Estimates, from a fitted model

Columns: ML-estimated Debye temperature [K]; ML-estimated enthalpy of formation [eV per atom]; ML-estimated highest phonon frequency [THz]; ML-estimated coefficient of thermal conductivity [W/(m K)]
Ba2LaZn4S8, 286 -1.6 11.1 0.81
Co2MgSr3P4, 321 -1.0 11.6 2.47
BaCs2N2Cl2O6, 182 -1.5 42.3 0.75
Ni2P2Pr, 412 -1.0 10.7 18.9
RhTiSb, 332 -0.9 7.01 14.3
SrSbCuTe3, 177 -0.69 5.19 0.72
Mn2NiF6, 418 -2.7 15.0 4.27
GaInZnSe4, 234 -0.76 7.53 2.51
Ni0.8Sn0.2, 345 -0.18 7.92 36.8
Fe0.2Mn0.8, 423 -0.04 8.94 9.7
CsP2Ru2, 262 -0.70 13.8 11.5
Ni2InTb, 273 -0.44 6.84 24.6
NdSi4Ir2, 367 -0.8 13.3 11.1
Fe3TlSe3 (P63/m), 182 -0.36 8.27 1.15
Ti0.92Al0.8748V0.108Si0.0972, 546 -0.46 13.1 8.5
K0.34Rb0.66Br, 144 -2.0 3.43 1.79
NdK0.36Rb0.04Te2, 160 -1.5 4.94 2.00
MgK4CaCe3Si5, 250 -0.45 10.5 1.27
Ti5.068Si0.7Ge2.053Al0.179, 475 -0.71 12.7 8.4
Ge5Cd3P10Ni2, 343 -0.19 11.8 4.10
TaAlPd2, 207 -0.59 7.66 10.9
Al2Be3Ge6O18, 602 -2.5 32.0 7.6
Hf0.59Lu0.41PdSn (F-43m), 276 -0.9 5.94 3.39
MgSe2O7, 357 -1.3 29.9 3.72